Estimates, from a fitted model

Columns: ML-estimated lattice constant c [ångströms]; ML-estimated volume per atom [Å³]
LaTa0.99Nb0.01OsO [P4/nmm] is 9.80, 17.8
tetragonal CuHfSiP [P4/nmm] is 9.57, 15.1
trigonal AlBr2 [P-3m1] is 8.53, 33
tetragonal Mn4Te3S [P4/nmm] is 9.45, 25
trigonal SrH2CO4 [P31] is 5.91, 10.8
AlH9C3 [P42/n] is 5.86, 10.0
trigonal BaV0.8Ti0.2O2.9 [P-3m1] is 11.97, 13.2
hexagonal MnNi3S6 [P6322] is 9.64, 15.8
rhombohedral Al0.3Ga0.7F3 [R-3c] is 14.54, 11.4
tetragonal Cd9Ru8Sm26 [P4/mbm] is 9.17, 27
tetragonal Gd9As5O5 [P4/n] is 7.12, 21
trigonal MoK3Br6 [P-31c] is 12.98, 34
tetragonal OsMnSb [P4/nmm] is 6.47, 17.9
tetragonal Ta2LaNaO7 [P4/mmm] is 17.68, 13.7
tetragonal Co4ScP2 [P42/mnm] is 3.495, 12.1
tetragonal Tb2Mg0.97Al0.03Ge2 [P4/mbm] is 4.297, 22
tetragonal MoSiO4 [I41/amd] is 6.80, 10.3
rhombohedral AsC6F15 [R-3] is 10.48, 13.2
TmAlHgO4 [R-3m] is 17.31, 12.4
hexagonal Cs3SbO [P63/mmc] is 11.42, 39
hexagonal CoNbF [P63/mmc] is 6.91, 12.7
hexagonal BaGa0.88Ag0.12Ge [P6/mmm] is 10.43, 28
tetragonal AgBa4O4Cl [P4/n] is 7.17, 22
tetragonal ZnHgO4C4N4 [I-4] is 7.57, 15.0